Estimates, from a fitted model

Each compound, then its ML-estimated lattice constant c [angstroms]
CeTaSi [P4/nmm] 8.61
Al3Ba3Be3F4NaO9 [R3m] 14.83
NaFeNiF6 (sodium iron nickel fluoride) [P42/mnm] 9.22
Ag3Ge2Nb3O13 [P-62c] 9.16
As2Eu3O8 [R-3c] 10.98
In1.96Fe2.48V0.62Se1.18S0.72 [R-3m] 15.87
EuMgGe3 (europium magnesium germanide) [I-4m2] 10.45
intermetallic Eu3Ga12Rh4 [P63/mmc] 7.56
NbCrS4 [P42/mnm] 8.33
Nb6O26Si4Sr3 [P-62m] 7.40
Sr2Ni0.9Mg0.1WO6 [I4/m] 8.17
CeSiOs0.9Co0.1 [P4/nmm] 7.41
CeNi4P [P6/mmm] 5.07
Zr0.98Hf0.02S1.51Se0.49 [P-3m1] 6.53
CuNi0.9Mn0.1O2 (copper nickel manganese oxide) [R-3m] 13.96
Cl3LaO12 [P63/m] 6.42